formula	symmetry	case	theory	result
VSbO₅	I4₁/acd	temperature: 300 K	ML-r²SCAN	kL (no isotope scattering) 4 W/mK
SbBi3S6	P-1	temperature: 300	ML-r2SCAN+rVV10	average LTC at 300 K excluding isotope scattering, from r2SCAN Boltzmann transport calculations 0.8 W/mK
SrCrF5	P212121	at 300 K	ML-r2SCAN+U	kL (no isotope scattering) 1.2 W/mK
Cu2ScAsO6	Cmcm	at 300 K	ML-r²SCAN	kL (no isotope scattering) 7 W/mK
Hg₂AgBS₄	I4̄	-	ML-r²SCAN	average LTC at 300 K excluding isotope scattering, from r2SCAN Boltzmann transport calculations 0.4 W/mK
Ra₆ScAcB₆O₁₈	R3̄	temperature: 300	ML-r²SCAN	average LTC at 300 K excluding isotope scattering, from r2SCAN Boltzmann transport calculations 1.0 W/mK
Ra4LiY4Ag3S12	Cmmm	at 300 K	ML-r²SCAN	kL (no isotope scattering) 1.2 W/mK
barium gold selenide BaAu₂Se₄	I4₁/a	temperature: 300 K	ML-r²SCAN	kL (no isotope scattering) 3.1 W/mK
CaMg3B8O16	Pm	at 300 K	ML-r²SCAN	kL (no isotope scattering) 6 W/mK
MgScO(LaO3)	Pnma	at 300 K	ML-r²SCAN	kL (no isotope scattering) 4 W/mK
La₂SrGeO₆	P2₁/c	-	ML-r²SCAN	average LTC at 300 K excluding isotope scattering, from r2SCAN Boltzmann transport calculations 2.5 W/mK
rubidium sodium indium telluride Rb₂NaIn₃Te₆	Ibam	temperature: 300	ML-r2SCAN+rVV10	average LTC at 300 K excluding isotope scattering, from r2SCAN Boltzmann transport calculations 0.5 W/mK